Estimates for ideal, clean interfaces

## I4/mmm NbPd3(101) on P63/mmc V2AlC(0001)
ML-estimated r²SCAN+rVV10 results
work of separation (WoS): 4.53 J m⁻²

## hexagonal YSi2 (11-20)/rhombohedral Tl2O (0001) stack
ML-estimated r²SCAN+rVV10 results
remark: this method failed a lab check: work of separation
work of separation (WoS): 0.52 J m⁻²

## rhombohedral AgScO2 (0001)/orthorhombic Ag2SO4 (011) stack
ML-estimated r²SCAN+rVV10 results
work of separation (WoS): 1.21 J m⁻²

## LiAlO2 (100)/Bi (0001) interface
ML-estimated r²SCAN+rVV10 results
remark: this method failed a lab check: a work of adhesion's change between two substrates
interfacial cleavage energy: 0.26 J m⁻²

## C49 ZrSi2 (021)/cubic C (110) stack
ML-estimated r²SCAN+rVV10 results
remark: this method failed a lab check: work of separation
work of separation (WoS): 3.85 J m⁻²

## WO3 (010)/Ir (111) interface
ML-estimated r²SCAN+rVV10 results
remark: this method failed a lab check: a work of adhesion's change between two substrates
interfacial cleavage energy: 0.64 J m⁻²

## SnO2 (110)/Nb (110) interface
ML-estimated r²SCAN+rVV10 results
remark: this method failed a lab check: a work of adhesion's change between two substrates
interfacial cleavage energy: 3.01 J m⁻²

## tetragonal Pd4Se (100)/cubic Ir (110) stack
ML-estimated r²SCAN+rVV10 results
work of separation (WoS): 4.23 J m⁻²

## P-4m2 InGaAs2(001) [zincblende (100)] on Cmc21 Sr2Nb2O7(010)
ML-estimated r²SCAN+rVV10 results
work of separation (WoS): 0.62 J m⁻²

## tetragonal TaO2 (110)/ζ-Fe2N-type W2C (111) stack
ML-estimated r²SCAN+rVV10 results
work of separation (WoS): 2.39 J m⁻²

## tetragonal Nb3B2 (100)/CuAu-I-type MnPt (001) stack
ML-estimated r²SCAN+rVV10 results
work of separation (WoS): 4.59 J m⁻²

## I-42d AgGaS2(101) on Pbam Ca2SnO4(111)
ML-estimated r²SCAN+rVV10 results
work of separation (WoS): 1.27 J m⁻²

## rutile-type TiO2 (100)/Ni (111) interface
ML-estimated r²SCAN+rVV10 results
remark: this method failed a lab check: a work of adhesion's change between two substrates
interfacial cleavage energy: 1.05 J m⁻²

## D03 LaMg3 (100)/scheelite-type CaZnF4 (001) stack
ML-estimated r²SCAN+rVV10 results
remark: this method failed a lab check: work of separation
work of separation (WoS): 1.79 J m⁻²

## tetragonal K2HgO2 (001)/tetragonal CaHI (001) stack
ML-estimated r²SCAN+rVV10 results
work of separation (WoS): 0.18 J m⁻²

## Fm-3m Cu(100) on Pnma Ir3Si4(100)
ML-estimated r²SCAN+rVV10 results
work of separation (WoS): 3.09 J m⁻²

## cubic ScPd3 (111)/α-Al (100) stack
ML-estimated r²SCAN+rVV10 results
work of separation (WoS): 3.49 J m⁻²

## trigonal Ta2C (0001)/cubic FeNi3 (111) stack
ML-estimated r²SCAN+rVV10 results
work of separation (WoS): 5.18 J m⁻²

## Fe(110) on WC-ended W2C(110) (ζ-Fe2N structure)
ML-estimated r²SCAN+rVV10 results
remark: this method has passed no lab check, and failed one on pairs that react
interfacial cleavage energy: 4.43 J m⁻²

## tetragonal AlInAs2 (100) [zincblende (110)]/orthorhombic Ba2In2O5 (100) stack
ML-estimated r²SCAN+rVV10 results
work of separation (WoS): 2.64 J m⁻²

## hexagonal NbN (10-11)/orthorhombic Nb2C (201) stack
ML-estimated r²SCAN+rVV10 results
work of separation (WoS): 4.75 J m⁻²

## face-centered cubic Rh (111)/D8m V5Si3 (110) stack
ML-estimated r²SCAN+rVV10 results
work of separation (WoS): 5.95 J m⁻²

## body-centered cubic K (110)/cotunnite-type BaH2 (100) stack
ML-estimated r²SCAN+rVV10 results
remark: this method failed a lab check: work of separation
work of separation (WoS): 0.28 J m⁻²

## Fd-3m Ge(110) on I-42d AgInS2(110)
ML-estimated r²SCAN+rVV10 results
work of separation (WoS): 1.57 J m⁻²

## tetragonal ZrH2 (112)/orthorhombic LaRh (010) stack
ML-estimated r²SCAN+rVV10 results
work of separation (WoS): 1.89 J m⁻²

## Pm-3m LiTl(110) on Pm-3n V3Sb(100)
ML-estimated r²SCAN+rVV10 results
work of separation (WoS): 2.01 J m⁻²

## cubic HfRu (110)/orthorhombic perovskite NaMgF3 (001) stack
ML-estimated r²SCAN+rVV10 results
remark: this method failed a lab check: work of separation
work of separation (WoS): 1.19 J m⁻²

## hexagonal SrAg5 (10-10)/cubic LaZn (110) stack
ML-estimated r²SCAN+rVV10 results
work of separation (WoS): 1.85 J m⁻²

## P4/mmm CoPt(100) on P63/mmc Ru(0001)
ML-estimated r²SCAN+rVV10 results
work of separation (WoS): 4.45 J m⁻²

## Pm-3m YbPd(111) on Fm-3m Ag(100)
ML-estimated r²SCAN+rVV10 results
work of separation (WoS): 2.43 J m⁻²

## P42/mnm TaO2(101) on Pnma GdScO3(110)
ML-estimated r²SCAN+rVV10 results
remark: this method failed a lab check: work of separation
work of separation (WoS): 2.58 J m⁻²

## monoclinic TaSb2 (001)/hexagonal Ti3Se4 (10-10) stack
ML-estimated r²SCAN+rVV10 results
work of separation (WoS): 2.31 J m⁻²